These calculated values have been blurred a little, so none is exact.

Question: For a vacancy of Al next to interstitial H in wurtzite AlN (P63mc) (remark: v_Al can rearrange into a lower defect), what is the binding energy (positive if they attract) (Fermi level at mid-gap) in approximate HSE? Answer: about 4.63 eV.
The approximate HSE data give the binding energy (positive if they attract) (Fermi level at the host's own trapped hole's level) for a defect pair of titanium at the indium position and gallium at the indium position in cubic indium oxide as 0.16 eV.
At the approximate r²SCAN level, the binding energy (positive if they attract) (Cl_O(+1) + v_O(+1) → Cl_O–v_O(+2)) for a defect pair of the oxygen vacancy and chlorine at the oxygen position in monoclinic zirconia is 0.2 eV.
Q: What is the approximate HSE binding energy (positive if they attract) (Fermi level at the valence band's top) for Se on As's site next to Si on Ga's site in zinc-blende GaAs (F-43m)? A: about -0.64 eV.
Estimated binding energy (positive if they attract) (N_O(+3) + Zn_In(-1) → N_O–Zn_In(+2)) for a defect pair of zinc at the indium position and nitrogen at the oxygen position in bixbyite indium oxide (approximate HSE): 2.3 eV.
Within approximate HSE, the binding energy (positive if they attract) (As_Ga(+2) + B_Ga(0) → As_Ga–B_Ga(+2)) for a defect pair of boron at the gallium position and an arsenic-on-gallium antisite defect in cubic gallium arsenide comes to about 0.14 eV.
Evaluating the binding energy (positive if they attract) (Ca_Al(-1) + Hf_Al(0) → Ca_Al–Hf_Al(-1)) for Ca on Al's site next to Hf on Al's site in α-Al2O3 (R-3c) with approximate HSE gives 0.50 eV.
The value we adopt for the approximate HSE binding energy (positive if they attract) (B_Ga(0) + H_i(+1) → B_Ga–H_i(+1)) of a defect pair of the hydrogen interstitial and boron at the gallium position in zinc-blende gallium arsenide (F-43m) is 0.00 eV.
The entry for a defect pair of tungsten at the hafnium position and lutetium at the hafnium position in monoclinic hafnium oxide records the approximate HSE binding energy (positive if they attract) (Fermi level at mid-gap) as about 0.42 eV.
If you need the binding energy (positive if they attract) (Y_Ca(-1) + Y_Ca(-1) → Y_Ca–Y_Ca(-2)) for a defect pair of yttrium at the calcium position and yttrium at the calcium position in calcium fluoride (Fm-3m) (remark: the host may rearrange around Y_Ca–Y_Ca(-2); the host may rearrange around Y_Ca(-1)), approximate HSE gives about 0.38 eV.
The binding energy (positive if they attract) (Al_Si(-1) + P_Si(-3) → Al_Si–P_Si(-4)) obtained with approximate HSE for a defect pair of phosphorus at the silicon position and aluminum at the silicon position in hafnon (hafnium silicate) (remark: Al_Si–P_Si(-4) has rearranged away from the named sites; some electrons of Al_Si–P_Si(-4) may be the host's own; some electrons of P_Si(-3) may be the host's own) is -0.51 eV.
